Neural-network predictions for possibly hypothetical materials (not first-principles results)

At the ML-r2SCAN with HSE06 band edges level, an YSn3/SiGe (110) Schottky junction (remark: this method failed a lab check) shows a barrier height ΦBn of 0.73 eV.
According to ML-r2SCAN+rVV10, C20H25NO4 (P1) has a modulus of rigidity (G) of 5.2 GPa.
At the ML-r2SCAN+rVV10 level, Bi2Ga3Y10TeP10 (P2/m) shows a modulus of rigidity (G) of 48.6 GPa.
At the ML-HSE06 level, the (101) surface of copper aluminate (Imma) (from the bulk band edges) shows an ionisation energy of 6.50 eV.
At the ML-r²SCAN level, In11Sb3Pd34Se11 (P-4m2) shows a modulus of rigidity (G) of 30.8 GPa.
At the ML-r2SCAN+rVV10 level, a neutral Ag vacancy in K2VAg2P3Se10 (Fddd) (Ag-rich) shows a defect formation energy of 0.80 eV.
At the ML-r2SCAN, quasi-harmonic to first order level, Cr2PrB6 (Immm) shows a r2SCAN-calculated average linear thermal expansivity at T = 300 K of 6.2 ppm/°C.
At the ML-r²SCAN level, ZnMg4Se5 (R3m) shows an electronic contribution to the dielectric constant from r2SCAN of 4.61.
According to ML-r²SCAN, La3AgSiS7 (P63) (remark: without LO-TO splitting) has an ω_max(Γ) of 534 cm⁻¹.
At the ML-r²SCAN level, the (100) surface of NbMg2N3 (Fddd) shows a specific surface energy of 1.17 J/m2.
At the ML-r2SCAN+rVV10 level, HgAg2GeTe3S (Cm) shows an enthalpy of formation of -0.12 eV per atom.
At the ML-r²SCAN level, Cu4Lu3Y (R3) shows an estimated VBM–CBM gap of 0.00 eV.